Machine-learning estimates, not calculations

{"formula": "WN (10-10) [P-6m2]/BaMg₂Bi₂ (0001) [P-3m1]", "xc": "ML-predicted r2SCAN+rVV10", "remark": "this method failed a lab check: work of separation", "work of separation [J/m²]": 0.92}
{"formula": "rutile-type IrO₂ (101) covered by Ce (111)", "xc": "ML-predicted r2SCAN+rVV10", "remark": "this method has passed no lab check, and failed one on pairs that react", "work of separation [J/m²]": 5.58}
{"formula": "SbI₃ (10-11) [R-3]/CaWO₄ (001) [I4₁/a]", "xc": "ML-predicted r2SCAN+rVV10", "work of separation [J/m²]": 0.3}
{"formula": "TiSe₂ (0001) [P-3m1]/LaCd (111) [Pm-3m]", "xc": "ML-predicted r2SCAN+rVV10", "work of separation [J/m²]": 1.81}
{"formula": "ZrSi₂ (010) [Cmcm]/LiGa (111) [Fd-3m]", "xc": "ML-predicted r2SCAN+rVV10", "work of separation [J/m²]": 1.84}
{"formula": "CrB (021) [Cmcm]/HfIr₃ (111) [Pm-3m]", "xc": "ML-predicted r2SCAN+rVV10", "work of separation [J/m²]": 6.25}
{"formula": "Fm-3m ZrN(100) on Cmc21 MoP2(010)", "xc": "ML-predicted r2SCAN+rVV10", "work of separation [J/m²]": 1.84}
{"formula": "P4/mmm TiAlN2(001) [rock salt (100)] on Fm-3m K2Te(111)", "xc": "ML-predicted r2SCAN+rVV10", "remark": "this method failed a lab check: work of separation", "work of separation [J/m²]": 0.36}
{"formula": "Fm-3m SrO(100) on Cmce Ta3I7(001)", "xc": "ML-predicted r2SCAN+rVV10", "work of separation [J/m²]": 0.25}
{"formula": "Pd (111) [Fm-3m]/ScAl₃ (100) [Pm-3m]", "xc": "ML-predicted r2SCAN+rVV10", "work of separation [J/m²]": 4.73}
{"formula": "PdS (101) [P4₂/m]/GaN (110) [F-43m]", "xc": "ML-predicted r2SCAN+rVV10", "work of separation [J/m²]": 1.2}
{"formula": "Nb₃Te (110) [Pm-3n]/Hf₂Te (001) [C2/m]", "xc": "ML-predicted r2SCAN+rVV10", "work of separation [J/m²]": 2.56}
{"formula": "YSi₂ (001) [I4₁/amd]/GaP (100) [F-43m]", "xc": "ML-predicted r2SCAN+rVV10", "remark": "this method failed a lab check: work of separation", "work of separation [J/m²]": 2.36}
{"formula": "NaRhO₂ (10-14) [R-3m]/ZnTiO₃ (0001) [R-3]", "xc": "ML-predicted r2SCAN+rVV10", "work of separation [J/m²]": 1.06}
{"formula": "Ir₃Si (110) [I4/mcm]/AcH₂ (110) [Fm-3m]", "xc": "ML-predicted r2SCAN+rVV10", "work of separation [J/m²]": 2.96}
{"formula": "Fm-3m Co2MnSi(111) on P4/mmm NbRu(110)", "xc": "ML-predicted r2SCAN+rVV10", "work of separation [J/m²]": 4.73}
{"formula": "SrRuO₃ (100) [Pnma]/LiZnP (110) [F-43m]", "xc": "ML-predicted r2SCAN+rVV10", "remark": "this method failed a lab check: work of separation", "work of separation [J/m²]": 1.69}
{"formula": "LaTe (100) [Fm-3m]/ZrB₂ (10-11) [P6/mmm]", "xc": "ML-predicted r2SCAN+rVV10", "work of separation [J/m²]": 2.12}
{"formula": "PdTe (0001) [P6₃/mmc]/Ir (100) [Fm-3m]", "xc": "ML-predicted r2SCAN+rVV10", "work of separation [J/m²]": 3.45}
{"formula": "La (0001) [P6₃/mmc]/RbSmSe₂ (0001) [R-3m]", "xc": "ML-predicted r2SCAN+rVV10", "remark": "this method failed a lab check: work of separation", "work of separation [J/m²]": 0.34}
{"formula": "W₅Si₃ (110) [I4/mcm]/Ru (0001) [P6₃/mmc]", "xc": "ML-predicted r2SCAN+rVV10", "work of separation [J/m²]": 5.07}
{"formula": "MgAu (100) [Pm-3m]/VTc (110) [Pm-3m]", "xc": "ML-predicted r2SCAN+rVV10", "work of separation [J/m²]": 2.99}
{"formula": "TiSe (10-10) [P6₃/mmc]/TlInSe₂ (211) [I4/mcm]", "xc": "ML-predicted r2SCAN+rVV10", "remark": "this method failed a lab check: work of separation", "work of separation [J/m²]": 0.54}
{"formula": "Mg (0001) [P6₃/mmc]/Hf₂Si (101) [I4/mcm]", "xc": "ML-predicted r2SCAN+rVV10", "work of separation [J/m²]": 2}
{"formula": "Mn5Si3-type Ti₅Si₃ (10−10) covered by RuAl (110)", "xc": "ML-predicted r2SCAN+rVV10", "remark": "this method has passed no lab check, and failed one on pairs that react", "work of separation [J/m²]": 4.9}
{"formula": "Hf(0001) on Zr-ended SrZrO3(101) (orthorhombic perovskite structure)", "xc": "ML-predicted r2SCAN+rVV10", "remark": "this method failed a lab check: a work of adhesion's change between two substrates", "work of separation [J/m²]": 2.03}
{"formula": "δ-MoN-type MoN (10−11) covered by Cu₃Au (111)", "xc": "ML-predicted r2SCAN+rVV10", "remark": "this method has passed no lab check, and failed one on pairs that react", "work of separation [J/m²]": 2.76}
{"formula": "Pnnm CrB4(100) on Pm-3m Pd3Sn(100)", "xc": "ML-predicted r2SCAN+rVV10", "work of separation [J/m²]": 4.24}
{"formula": "Y₂C₃ (100) [I-43d]/ZrO₂ (001) [P4₂/nmc]", "xc": "ML-predicted r2SCAN+rVV10", "remark": "this method failed a lab check: work of separation", "work of separation [J/m²]": 1.83}
{"formula": "Co₂MnSi (111) [Fm-3m]/YSi (111) [Cmcm]", "xc": "ML-predicted r2SCAN+rVV10", "work of separation [J/m²]": 3.55}
{"formula": "Cu₂CdSiTe₄ (103) [I-42m]/NaScO₂ (10-11) [R-3m]", "xc": "ML-predicted r2SCAN+rVV10", "work of separation [J/m²]": 1.07}
{"formula": "Ti (0001) [P6₃/mmc]/Si (110) [Fd-3m]", "xc": "ML-predicted r2SCAN+rVV10", "remark": "this method failed a lab check: work of separation", "work of separation [J/m²]": 3.94}